Sr₃CdHg₃B₈S₁₉ (space group Fm3̄, #202); ML-r2SCAN+rVV10 and r2SCAN; position of the strongest infrared absorption band 792 1/cm
V₅ZnIr₄ (space group P4/mmm, #123); ML-DFT (r2SCAN); normalized volume derivative of the magnetic moment, (V/M)(dM/dV) 5.15
CsAl4O6Br (space group P6/mmm); ML-r2SCAN with spin–orbit coupling; r2SCAN-calculated gap including spin-orbit effects 5.07 eV
Mg₂PN₃ (space group Cmc2₁, #36), Li_Mg; ML-r2SCAN with HSE06 band edges (remark: further charges may be stable); E_CBM - E(0/−) 4.54 eV